# Learned estimates of DFT results for known or invented materials

Formula & Symmetry & Theory & Remark & Result \\
\hline
Hf$_{0.58}$Zr$_{0.24}$Sr$_{0.18}$O$_x$ glass & - & ML-r2SCAN with HSE06's shift & a learned potential made the glass; this method failed a lab check & predicted Tauc optical gap 5.39 eV \\
(100) BBiO$_2$Cl$_2$ surface & Pmm2, orthorhombic & ML-r²SCAN & - & surface energy σ 0.27 J/m2 \\
crystalline TaHfN$_2$ electrode on a-ZrO$_2$, with 7 interfacial O atoms per nm² & - & ML-r²SCAN & a learned potential made the glass; this method failed a lab check & effective work function (EWF) 4.17 eV \\
Na5Tl4In2PbCl14 & Pm & ML-r2SCAN+rVV10 & - & electron band mass 2.17 mₑ \\